Compound  Symmetry  Method  Unscreened plasma frequency [eV]
Nb32O3  P2/m  ML-DFT-r2SCAN  4.14
orthorhombic In2Zn5N4  Cmce  ML-DFT-r2SCAN  2.17
Ti4MoCo  Cmmm  ML-DFT-r2SCAN  3.39
rhombohedral Pt3PdIr6Co6  R-3m  ML-DFT-r2SCAN  5.13
Sc4C2SSe  P-6m2  ML-DFT-r2SCAN  1.62
tetragonal FeY4B14  P4/mnc  ML-DFT-r2SCAN  1.95
Y3S4  I-43d  ML-DFT-r2SCAN  2.45
cubic Fe12Cr2Hf5P38  Im-3  ML-DFT-r2SCAN  1.10